* c-BN(001) covered by Y: ML-r2SCAN meta-GGA specific interfacial energy 0.93 J/m2
* orthorhombic trinickel bis(arsenate) (space group No. 64), (111)-oriented surface: ML-r2SCAN meta-GGA surface formation energy 1.20 J/m2
* Bi (space group R-3m), dilute Ag solute: ML-r2SCAN+rVV10 heat of solution with respect to the pure elemental solute 1.09 eV
* amorphous Nb98Ta2 oxide: ML-r2SCAN+rVV10 (remark: a learned potential made the glass) E_form -2.84 eV/atom
* hexagonal AlTi3Te2 (space group No. 194): ML-r2SCAN meta-GGA average linear thermal expansivity at T = 300 K 11.8 ppm/K
* monoclinic SrBAsS2O3 (space group No. 8): ML-r2SCAN0 optical dielectric constant 3.45
* tetragonal CdMgGe2As4 (space group No. 82): ML-r2SCAN meta-GGA optical dielectric constant 12.0
* trigonal Bi8Mg2Sr5Ba5 (space group No. 164): ML-r2SCAN+rVV10 isotropic average of the lattice thermal conductivity tensor at 300 K without isotopic disorder (phonon Boltzmann equation, r2SCAN meta-GGA) 1.02 W/mK
* Zr2CN (space group Fd-3m): ML-r2SCAN meta-GGA B0 247 GPa
* orthorhombic Mo3SnP4H4O20 (space group No. 18): ML-r2SCAN meta-GGA effective mass of holes 8.4 m0
* Hf3AlN (space group Pm-3m): ML-PBEsol + spin-orbit coupling electrical resistivity at 300 K 79 μΩ cm
* bilayer TaClTe4: ML-r2SCAN+rVV10 (remark: this method failed a lab check) interlayer separation energy 0.310 J/m2
* orthorhombic CdZn3C4N8 (space group No. 21): ML-r2SCAN+rVV10 estimated energy band gap 2.95 eV
* monoclinic ScBiS3 (space group No. 11), Bi-site Li, at the chemical potential limit most favorable to the defect: ML-r2SCAN+rVV10 with HSE06 band edges (remark: further charges may be stable) formation energy with the Fermi level at midgap 0.43 eV
* a-(SnO2)0.8(HfO2)0.174(In2O3)0.026: ML-r2SCAN+rVV10 (remark: a learned potential made the glass) E_form -2.07 eV/atom
* orthorhombic Al2AgY (space group No. 63): ML-r2SCAN meta-GGA shear modulus μ 51 GPa